Approximate values from a learned model for real and hypothetical materials (not calculations).

With ML-r²SCAN, we obtain for the (201) facet of Be12Si7P3N22 (C2) (from the bulk band edges) an IP of 6.07 eV.
Calculations on Ca8Mg2Nb3C6N16 (R3m) with ML-r²SCAN yield a formation energy from the elements of -1.01 eV atom⁻¹.
Calculations on the (100) facet of NpTe4 (P4/mcc) with ML-r2SCAN+rVV10 yield a surface energy per unit area of 0.35 J/m2.
Calculations on the (121) surface of Ca3Al4O9 (P-1) with ML-r²SCAN yield an IP of 5.71 eV.
Calculations on SiC4N4H10 (P2_1) with ML-r²SCAN yield a formation energy from the elements of -0.18 eV atom⁻¹.
Calculations on the (10-17) facet of La2OTeF2 (R-3m) (from the bulk band edges) with ML-HSE yield an IP of 4.74 eV.
Calculations on the (102) facet of W3KTe3 (Pnma) with ML-r2SCAN+rVV10 yield a vacuum work function of 3.70 eV.
Calculations on amorphous Zn56Ge25Ga10W9 oxide with ML-r²SCAN (remark: a learned potential made the glass) yield an ε(0) of 11.6.